SrNd3Os4Al12 [Imm2], (210) surface by ML-r2SCAN → vacuum work function 3.69 eV
Zn4SeO3 [P-43m], V_Zn migration, ion charge: 2, path: the easiest by ML-HSE06 on a learned potential's paths → E_mig 0.81 eV
Zr9Ga4S [Cmcm] by ML-r2SCAN (remark: without LO-TO splitting) → ω_max(Γ) 316 cm⁻¹
NaGdI4 [P2/c] by ML-r2SCAN → ion-clamped dielectric constant 3.76
Mg3ScN3 [P-1] by ML-HSE06 → ion-clamped dielectric constant 5.34
ScRhO3 [Pnma] by ML-r2SCAN → conduction-band effective mass 2.48 m_0
KAlF4 [Cmcm], (010) surface by ML-RPBE → DFT-RPBE adsorption energy E_ads of N 3.33 eV
Sr2VN3 [C2/c], molybdenum-for-vanadium substitution (Mo_V), in the growth environment that most promotes this defect by ML-r2SCAN with HSE06 band edges (remark: further charges may be stable) → formation energy with the Fermi level at midgap -0.75 eV
Hf3Be2Ta3 [Cmcm] by ML-r2SCAN → modulus of rigidity 64 GPa
Li2Sr3Br8 [C2/m], (111) surface by ML-r2SCAN → surface energy σ 0.18 J m-2
R-3m RbLuS2(10-14) on F-43m AlSb(110) by ML-r2SCAN+rVV10 with HSE06 band edges → valence-band edge of the film above that of the substrate -1.56 eV
silver aluminum diselenide (AgAlSe2) [I-42d], nickel-for-aluminum substitution (Ni_Al) by ML-r2SCAN with HSE06 band edges (remark: further charges may be stable) → charge-state transition level (1+/0) referenced to the VBM 0.29 eV
In2AsP(001) with a NbGa3 overlayer by ML-r2SCAN with HSE06 band edges (remark: this method failed a lab check) → n-type Schottky barrier height -0.05 eV
junction between InxAl1−xP (x = 0.375) and Si1−xGex (x = 0.40625) on Si0.34375Ge0.65625(001) by ML-HSE06 + spin-orbit coupling (remark: this method failed a lab check) → conduction-band edge of the second layer above that of the first layer -0.20 eV
ZnIn2Se2S2 [C2], neutral sulfur vacancy (V_S), S-rich limit by ML-r2SCAN+rVV10 → formation energy 2.35 eV
NH4GaWAs4 [P1] by ML-HSE06 → estimated band gap 1.32 eV